BiOI monolayer on a Hf(0001) electrode was studied in ML-r2SCAN+rVV10, where its energy per unit area to separate the interface into unrelaxed slabs equals 1.00 J/m^2. Within ML-r2SCAN+rVV10, monolayer MoTe2 on Ni(100) is found to have an energy per unit area to separate the interface into unrelaxed slabs of 1.54 J/m^2.